Estimates, from a fitted model

Columns: ML-estimated Debye temperature [K]; ML-estimated thermal conductivity [W/(m K)]; ML-estimated atomic volume [Å³]; ML-estimated heat of formation [eV/at.]; ML-estimated highest Γ-point phonon frequency [cm^-1]
YPd₂.₈₈Nb₀.₁₂Al₉: 461 26 17.08 -0.59 367
Pd₁₇S₁₅: 296 7.5 16.93 -0.38 395
VCd₀.₄₇₅Zn₀.₄₇₅Sb: 248 3.1 20.2 -0.20 252
Y2W3In4 (P21/c): 251 9 21.3 -0.18 232
LaPd2Te2 (I4/mmm): 187 11 23.8 -1.04 176
ErPd₀.₂₅Au₀.₇₅Ta: 221 8 20.5 -0.48 212
Fe₀.₉₉Te₀.₇₄Se₀.₂₆ (P4/nmm): 190 3.2 21.3 -0.19 262
PrHfNb: 176 10 24.6 -0.04 182